Approximate values: calculated results with some random noise added.

With approximate r2SCAN, the upper bound on the migration barrier (in all three dimensions) for Mo_i diffusion in rutile titanium dioxide (q = +6) (remark: r2SCAN's barrier changed by +0.97 eV from the smaller supercell to the larger, so it may not be converged in the cell's size) is 1.46 eV.
Method: approximate r2SCAN; property: segregation energy (from the interior of GaAs); structure: the S-on-As or S-on-P substitutional defect at the interface of In0.5Ga0.5P on (001) GaAs (areal density 0.78 × 10¹⁴ cm⁻²); value: -0.3 eV.
In the approximate PBE0 description of La on Hf's site next to La on Hf's site in monoclinic HfO2 (P21/c) (remark: the host may rearrange around La_Hf–La_Hf(0)), the transition level above valence band (0/-2) is 1.37 eV.
In approximate r2SCAN, the segregation energy (from the interior of Si) associated with interstitial O at the Ge/Si(110) interface (areal density 1.59 × 10¹⁴ cm⁻²) is about 0.0 eV.
In the case of a Sc-on-Ga substitution next to the H interstitial (Sc_Ga–H_i) in GaN (gallium nitride), the transition level above valence band (+1/-1) from approximate r2SCAN is about 1.93 eV.
Approximate HSE06 puts the transition level below conduction band (-1/-4) for a Si vacancy (VSi) in zircon (ZrSiO4) (remark: the host may rearrange around v_Si(-1); v_Si can rearrange into a lower defect) at 3.91 eV.
Method: approximate r²SCAN+rVV10 with HSE06 band edges; property: conduction offset (film less substrate); structure: a film of trigonal GeO2(10-11) on cubic C(110); value: about -1.6 eV.
If you need the hole barrier from the lower sheet into the upper for GaGeTe on phosphorene (remark: this method failed a lab check: barrier for holes), approximate r²SCAN+rVV10 with HSE06 band edges gives about -0.71 eV.
For Be_i diffusion in monoclinic hafnium oxide (q = +2), the migration barrier (along [0 0 1]) expected from approximate HSE06 is 0.81 eV.
Turning to amorphous Al2O3 with a crystalline HfN metal gate, with 7 O/nm² at the interface (remark: a learned potential made the glass), the approximate r2SCAN unrelaxed work of separation amounts to 5.24 J/m².
For a N-on-O substitution next to a N-on-O substitution (NO–NO) in anatase titanium dioxide (I4_1/amd) (remark: a level of N_O–N_O may be missing), the approximate HSE06 metastable transition level below conduction band (-1/-2) is 1.90 eV.
Within the approximate r2SCAN approximation, the transition level above valence band (+1/-1) for N on C's site next to Si on C's site in 4H-SiC (P63mc) takes the value about 2.66 eV.
The approximate r2SCAN unrelaxed work of separation for amorphous ZrO2 with a Sr3W metal gate (remark: a learned potential made the glass) is about 3.21 J/m².
